Crystal	Space group	Theory	E_ZPE [meV atom⁻¹]
LiCaScF₆	P3̄1c	ML-r2SCAN	53